Crystal  Symmetry  Theory  ΔE_f [eV/atom]
MgCdPrSbO6  P-1  ML-r²SCAN  -2.39
monoclinic CsAs2IO8  C2/m, No. 12  ML-r²SCAN  -1.08